These calculated values have been blurred a little, so none is exact

HfO2 in Pca21, Zr-on-Hf substitution and Zr on the Hf sublattice side by side by approximate HSE06 -> 0/-1 thermodynamic level (from VBM) 5.36 eV
germanium, Ge vacancy directly beside B on the Ge sublattice by approximate HSE06 -> complex binding energy with E_F at the conduction band's bottom -0.91 eV
CaF2 in Fm-3m, F vacancy with interstitial H as its nearest neighbour by approximate HSE06 (remark: the atom fills the vacancy; at or just beyond a band edge in HSE06) -> ε(0/-2) − E_V 9.31 eV
LiTaO3, interstitial S atom with charge +2, rhombohedral by approximate r2SCAN -> kinetic barrier to long-range diffusion (in all three dimensions) 0.89 eV
monoclinic ZrO2 in P21/c, nearest-neighbour configuration of one C atom in place of a host O atom and the C_O substitutional defect by approximate HSE06 (remark: a level of C_O–C_O may be missing) -> binding energy of the complex formed via C_O(-2) + C_O(0) → C_O–C_O(-2) 2.34 eV
wurtzite ZnO, copper replacing a zinc atom paired with an oxygen vacancy by approximate HSE06 -> binding energy (positive if they attract) (Fermi level at the valence band's top) 0.19 eV
quartz-type GeO2, S at an O site by approximate HSE06 -> transition level above valence band (+1/0) 1.8 eV
alpha-quartz SiO2 in P3221, complex of the V_O defect and a single Mg atom replacing Si at nearest-neighbour separation by approximate HSE06 -> E_C − ε(+1/0) 6.62 eV
alpha-GaN, one C atom in place of a host N atom and the Fe_Ga substitutional defect on neighbouring sites by approximate HSE06 (remark: C_N–Fe_Ga(+3) has rearranged away from the named sites) -> ε(+3/0) referenced to the valence band edge 0.46 eV
BN in F-43m, complex of Si on the B site and a V_N vacancy by approximate HSE06 (remark: v_N can rearrange into a lower defect) -> fixed-charge binding energy for Si_B(0) + v_N(-1) → Si_B–v_N(-1) 5.92 eV
Y2O3 in Ia-3, Sb_int(+5), bixbyite by approximate r2SCAN (remark: r2SCAN's barrier changed by -0.42 eV from the smaller supercell to the larger, so it may not be converged in the cell's size; In r2SCAN a form with the displaced host atom further from the guest, or the host further rearranged, lies up to 0.3 eV below the lowest compact form) -> diffusion barrier (in all three dimensions) 1.99 eV
WC-type tantalum nitride in P-6m2, diffusion of Ta-site vanadium via Ta vacancies by approximate r2SCAN -> migration barrier within the (0 0 1) plane 3.38 eV
zinc-blende GaP, complex of S on the P site and interstitial H by approximate HSE06 -> energy gain upon S_P(+1) + H_i(-1) → S_P–H_i(0) 0.79 eV
cubic BAs in F-43m, Be_B substitution paired with substitutional beryllium on the boron sublattice by approximate HSE06 -> binding energy for E_F pinned at the conduction band's bottom -0.22 eV
silicon, extra, interstitial fluorine atom by approximate HSE06 -> transition level above valence band (+1/-1) 0.71 eV
molybdenum disulfide in P63/mmc, migration of the vanadium interstitial, bulk 2H, q=+2, unpaired electrons: 3 by approximate HSE06 (remark: r2SCAN's barrier changed by -0.14 eV from the smaller supercell to the larger, so it may not be converged in the cell's size) -> migration energy in the (0 0 1) plane 1.32 eV
corundum (Al2O3), Y on Al's site next to interstitial O by approximate HSE06 -> complex binding energy with E_F at mid-gap 0.77 eV
Rh, Mo substituting Rh and migrating via a Rh vacancy, fcc by approximate r2SCAN -> hopping barrier for long-range diffusion (in all three dimensions) 2.08 eV
bixbyite In2O3, Sn_In substitution paired with an O atom at an interstitial site by approximate HSE06 -> binding energy at E_F = the conduction band's bottom 0.98 eV
rock-salt MgO, first-neighbour pair formed by Li occupying one Mg site and B substituting for Mg by approximate HSE06 -> binding energy (positive if they attract) (between neutral defects) 6.11 eV
anatase TiO2, mobile interstitial Pt [+2] by approximate r2SCAN -> hopping barrier for long-range diffusion (in all three dimensions) 1.52 eV
β-Ga2O3 in C2/m, Si_Ga substitution beside substitutional Be on the Ga sublattice by approximate HSE06 -> ε(+1/0) referenced to the valence band edge 1.15 eV
bixbyite Sc2O3, vacancy on the Sc site beside Zr at a Sc site by approximate HSE06 (remark: the host may rearrange around Zr_Sc–v_Sc(+1)) -> +1/-2 charge-state transition energy above the VBM 1.72 eV
zinc-blende GaAs in F-43m, C_As-Ga_As complex by approximate HSE06 -> binding energy (positive if they attract) (C_As(-1) + Ga_As(-1) → C_As–Ga_As(-2)) -0.01 eV
HfSiO4 in I41/amd, N on O's site next to Y on Hf's site by approximate HSE06 (remark: N_O–Y_Hf(+4) may not be converged; the host may rearrange around N_O–Y_Hf(+1); the host may rearrange around N_O–Y_Hf(+4)) -> thermodynamic charge transition level (+4/+1) from the valence band 1.01 eV
AlN in P63mc, Cr interstitial carrying total charge 0, wurtzite by approximate r2SCAN (remark: At the highest saddle the closed shell isn't the lowest electronic state; If the spin changes on the way, to 4 unpaired electrons, the barrier in r2SCAN could be as low as 1.31 eV; If the spin changes on the way, to 4 unpaired electrons, the barrier in HSE06 could be as low as 1.23 eV; If the spin changes on the way, to 2 unpaired electrons, the barrier in r2SCAN in the smaller cell could be as low as 1.58 eV) -> hopping barrier for long-range diffusion (within the (0 0 1) plane) 2.39 eV
BeO, Ni(i) in the +2 charge state, wurtzite, unpaired electrons: 2 by approximate r2SCAN -> migration barrier (within the (0 0 1) plane) 1.31 eV
YF3 in Pnma, migration of interstitial Cr, orthorhombic, charge 0, unpaired electrons: 4 by approximate HSE06 -> diffusion barrier (along [0 1 0]) 0.26 eV
HfZrO4 in Pc, O vacancy, an ordered alloy by approximate HSE06 -> charge transition level (+1/0) below the conduction band minimum 1.85 eV
zircon, ZrSiO4, N_O-N_O pair by approximate HSE06 -> pair binding energy for a Fermi level at mid-gap 0.08 eV
hexagonal La2O3, complex of a single La vacancy and Zr on the La sublattice at nearest-neighbour separation by approximate HSE06 (remark: the host may rearrange around Zr_La–v_La(-4); Zr_La–v_La(-4) may not be converged) -> binding energy (positive if they attract) (Zr_La(-1) + v_La(-3) → Zr_La–v_La(-4)) -0.37 eV
cuprite Cu2O, Mg on Cu's site next to a vacancy of O by approximate HSE06 (remark: Mg_Cu–v_O(0) has rearranged away from the named sites) -> neutral-state association energy 0.77 eV